Output of a DFT surrogate for materials that may not exist:

a Pt2CoSc(101) slab (space group P4/mmm) was studied in ML-r2SCAN, where its surface energy equals 2.02 J/m2.

Within ML-r²SCAN+rVV10, the (110) surface of Li6Cd5SnSb4 (space group P1) is found to have a surface energy of 0.57 J/m2.

an Y4LaAs5(100) slab (space group P-421m) was studied in ML-r²SCAN+rVV10, where its surface energy equals 0.91 J/m2.

The (102) surface of Cd4AlPTe4 (space group I-4) was studied in ML-r2SCAN, where its surface energy equals 0.36 J/m2.